Estimates for ideal, clean interfaces

ML-r²SCAN+rVV10 run on interface between Pd(111) and zabuyelite-type Li₂CO₃(001) (remark: this method failed a lab check: a work of adhesion's change between two substrates) finished: work of separation = 0.6 J/m²
ML-r²SCAN+rVV10 run on Im-3m W(100) on Pm-3n Mo3Ga(100) finished: work of separation = 5.7 J/m²
ML-r²SCAN+rVV10 run on Sb(0001) on TaN-ended TaN(10−11) (tungsten carbide structure) (remark: this method has passed no lab check, and failed one on pairs that react) finished: work of separation = 1.5 J/m²
ML-r²SCAN+rVV10 run on interface between Mo(110) and spinel-type MgAl₂O₄(001) (remark: this method failed a lab check: a work of adhesion's change between two substrates) finished: work of separation = 1.2 J/m²
ML-r²SCAN+rVV10 run on YVO₄(110)/Tl₂O(0001) interface finished: work of separation = 0.3 J/m²
ML-r²SCAN+rVV10 run on HfIr₃(100)/ZnSiAs₂(100) interface (remark: this method failed a lab check: work of separation) finished: work of separation = 3.5 J/m²
ML-r²SCAN+rVV10 run on Fd-3m LaPt2(110) on Pnma SrSnO3(001) (remark: this method failed a lab check: work of separation) finished: work of separation = 2.5 J/m²
ML-r²SCAN+rVV10 run on Fm-3m CaF2(110) on P-43m Cu3TaSe4(110) finished: work of separation = 0.6 J/m²
ML-r²SCAN+rVV10 run on ZrSe₃(001)/GeSe(001) interface finished: work of separation = 0.3 J/m²
ML-r²SCAN+rVV10 run on Nb₃Al₂C(110)/CaMgC₂O₆(21-34) interface (remark: this method failed a lab check: work of separation) finished: work of separation = 1.1 J/m²
ML-r²SCAN+rVV10 run on InGaO₃(10-12)/MgGeAs₂(110) interface finished: work of separation = 1.4 J/m²
ML-r²SCAN+rVV10 run on Mo₃Ga(111)/PrB₆(111) interface finished: work of separation = 3 J/m²
ML-r²SCAN+rVV10 run on P4132 Mo3Al2C(100) on P6/mmm YB2(10-11) finished: work of separation = 4.1 J/m²
ML-r²SCAN+rVV10 run on MnF₂(100)/AlP(110) interface finished: work of separation = 1.1 J/m²
ML-r²SCAN+rVV10 run on Ti₂AlN(0001)/LaZn(100) interface finished: work of separation = 3.5 J/m²
ML-r²SCAN+rVV10 run on RuAl(100)/K₂Se₃(010) interface (remark: this method failed a lab check: work of separation) finished: work of separation = 3.3 J/m²
ML-r²SCAN+rVV10 run on Ru₇B₃(10-10)/V₃Ge(100) interface finished: work of separation = 5.6 J/m²
ML-r²SCAN+rVV10 run on SrTl(111)/Au(110) interface finished: work of separation = 2.5 J/m²
ML-r²SCAN+rVV10 run on NiAl(110)/Li₃As(10-10) interface (remark: this method failed a lab check: work of separation) finished: work of separation = 0.9 J/m²
ML-r²SCAN+rVV10 run on Ti(0001)/Sc₅Ge₃(0001) interface finished: work of separation = 3.3 J/m²
ML-r²SCAN+rVV10 run on LiZn(100)/BiOCl(001) interface (remark: this method failed a lab check: work of separation) finished: work of separation = 0.5 J/m²
ML-r²SCAN+rVV10 run on VB(111)/WC(10-10) interface finished: work of separation = 4.9 J/m²
ML-r²SCAN+rVV10 run on ZrAl₃(001)/K₂PtS₂(011) interface (remark: this method failed a lab check: work of separation) finished: work of separation = 0.4 J/m²
ML-r²SCAN+rVV10 run on Nb₅N₆(0001)/BaCl₂(001) interface (remark: this method failed a lab check: work of separation) finished: work of separation = 1 J/m²